Estimates, from a fitted model

Each compound, then its ML-estimated highest optical mode frequency [cm⁻¹]
K₂(SiO₂)₃ = 1082
Ba₃Br₃F = 191
GeCr2Se4 = 292
Nb₀.₁Ta₀.₉C₀.₉₄ = 639
TbGaO3 = 681
BaInH₄N = 2054
MnS1.4PSe1.6 = 566
ZrSc₂Se₅ [Pnma, no. 62] = 286